Neural-network predictions for real and hypothetical materials (not calculations):

Q: What does ML-r2SCAN+rVV10 with HSE06 band edges give for the MoP2(010)/KNiF3(110) contact (remark: this method failed a lab check)?
A: The Schottky barrier to the conduction band is 2.22 eV.

Q: What does ML-r2SCAN+rVV10 with HSE06 band edges give for the AlTi4N3(0001)/hexagonal GaN(11-20) contact (remark: this method failed a lab check)?
A: The Schottky barrier to the conduction band is 0.64 eV.

Task: estimate the ML-r2SCAN+rVV10 with HSE06 band edges result for the Mo5Si3(100)/Bi2MgO6(100) contact (remark: this method failed a lab check).
Answer: Schottky barrier to the conduction band -1.05 eV

Task: estimate the ML-r2SCAN+rVV10 with HSE06 band edges result for I-43d Y2C3(100) on Fm-3m KCl(100) (remark: this method failed a lab check).
Answer: Schottky barrier to the conduction band 1.21 eV

Task: estimate the ML-r2SCAN+rVV10 with HSE06 band edges result for the Fe(110)/Rb2Te(111) contact (remark: this method failed a lab check).
Answer: Schottky barrier to the conduction band 0.28 eV

Task: estimate the ML-r2SCAN+rVV10 with HSE06 band edges result for the ZrC(100)/IrP3(110) contact (remark: this method failed a lab check).
Answer: Schottky barrier to the conduction band 0.99 eV

Task: estimate the ML-r2SCAN+rVV10 with HSE06 band edges result for the Ru2B3(10-12)/RuTe2(100) contact (remark: this method failed a lab check).
Answer: Schottky barrier to the conduction band -0.43 eV

Task: estimate the ML-r2SCAN+rVV10 with HSE06 band edges result for the Nb(111)/InF3(01-12) contact, coincidence cell 2 (remark: this method failed a lab check).
Answer: Schottky barrier to the conduction band 0.22 eV